{"formula": "amorphous Ti₀.₃₅Ta₀.₃₂Si₀.₂₉La₀.₀₄O₂.₁₄", "xc": "ML-r²SCAN with HSE06's shift", "remark": "a learned potential made the glass; this method failed a lab check", "predicted Tauc gap [eV]": 4.44}
{"formula": "amorphous Ga₅Se₉₁Ta₄", "xc": "ML-r²SCAN with HSE06's shift", "remark": "a learned potential made the glass; this method failed a lab check", "predicted Tauc gap [eV]": 1.38}
{"formula": "amorphous Hf57Ni43 oxide", "xc": "ML-r²SCAN with HSE06's shift", "remark": "a learned potential made the glass; this method failed a lab check", "predicted Tauc gap [eV]": 4.63}
{"formula": "amorphous Fe74Ti20La6 oxide", "xc": "ML-r²SCAN with HSE06's shift", "remark": "a learned potential made the glass; this method failed a lab check", "predicted Tauc gap [eV]": 3.96}
{"formula": "amorphous Ni54Ba46 oxide", "xc": "ML-r²SCAN with HSE06's shift", "remark": "a learned potential made the glass; this method failed a lab check", "predicted Tauc gap [eV]": 3.61}
{"formula": "amorphous Si77Al15B8 oxynitride with 40% N", "xc": "ML-r²SCAN with HSE06's shift", "remark": "a learned potential made the glass; this method failed a lab check", "predicted Tauc gap [eV]": 5.36}
{"formula": "amorphous Ga34S44Te22", "xc": "ML-r²SCAN with HSE06's shift", "remark": "a learned potential made the glass; this method failed a lab check", "predicted Tauc gap [eV]": 1.24}
{"formula": "amorphous Sn41Ge24W21Ga14 oxide", "xc": "ML-r²SCAN with HSE06's shift", "remark": "a learned potential made the glass; this method failed a lab check", "predicted Tauc gap [eV]": 3.73}
{"formula": "amorphous As₂₂Ge₃₄Sb₁₂Se₃₂", "xc": "ML-r²SCAN with HSE06's shift", "remark": "a learned potential made the glass; this method failed a lab check", "predicted Tauc gap [eV]": 0.66}
{"formula": "amorphous Si66Al17B17 oxynitride with 37% N", "xc": "ML-r²SCAN with HSE06's shift", "remark": "a learned potential made the glass; this method failed a lab check", "predicted Tauc gap [eV]": 5.42}
{"formula": "amorphous Ge48Si10Te31Se11", "xc": "ML-r²SCAN with HSE06's shift", "remark": "a learned potential made the glass; this method failed a lab check", "predicted Tauc gap [eV]": 0.54}
{"formula": "amorphous Ba₀.₅₅Ti₀.₃Si₀.₁₅O₁.₄₅", "xc": "ML-r²SCAN with HSE06's shift", "remark": "a learned potential made the glass; this method failed a lab check", "predicted Tauc gap [eV]": 4.84}
{"formula": "amorphous Ta₀.₄₈La₀.₃₇Hf₀.₁₅O₂.₀₅₅", "xc": "ML-r²SCAN with HSE06's shift", "remark": "a learned potential made the glass; this method failed a lab check", "predicted Tauc gap [eV]": 5.03}
{"formula": "amorphous Ta₀.₉₃Hf₀.₀₇O₂.₄₆₅", "xc": "ML-r²SCAN with HSE06's shift", "remark": "a learned potential made the glass; this method failed a lab check", "predicted Tauc gap [eV]": 4.67}
{"formula": "amorphous Co59P34Ge7 oxide", "xc": "ML-r²SCAN with HSE06's shift", "remark": "a learned potential made the glass; this method failed a lab check", "predicted Tauc gap [eV]": 4.16}
{"formula": "amorphous Al64Zr36 oxynitride with 50% N", "xc": "ML-r²SCAN with HSE06's shift", "remark": "a learned potential made the glass; this method failed a lab check", "predicted Tauc gap [eV]": 3.60}